Calculated results with some random noise added

compound	case	method	E(-1/-2) − E_VBM [eV]
monoclinic HfO2	Ca replacing a Hf atom paired with a W atom occupying a Hf site	approximate HSE06	3.86